Values estimated by a neural network for possibly hypothetical materials

We ran ML-r2SCAN meta-GGA on RuGa₄Y₂La₈ (space group C2/c) and found that its plasma frequency is 1.63 eV.